Estimates, from a fitted model

Columns: ML-estimated bandgap [electron volts]; ML-estimated average volume per atom [Å³]
TiNF (titanium nitride fluoride) 2.06 11.1
PrP0.2As0.8S 0.99 23
MgP1.88Si0.12 1.95 21
Rb1.56Ni1.12Ti6.88O16 2.47 12.4
SbSI0.5Cl0.5 1.99 27
CsAl2F7 10.91 14.0
Cs2AgBi0.6Sb0.4Br6 2.15 36
CdHgSnS4 2.11 24
In3SbAs2 0.15 30
BaSiSe3 2.83 29
Cs2SnCl5.58Br0.42 4.26 31
Sr2Mo(OH)8 3.62 10.1
Ba0.9Sr0.1RhO2 0.95 16.0
ScHg4P0.47Br5.53 2.43 30
Rb2Hg2Pd0.3Zn0.7Cl8 (C2/m) 2.75 29
K2S0.4O0.6 2.24 27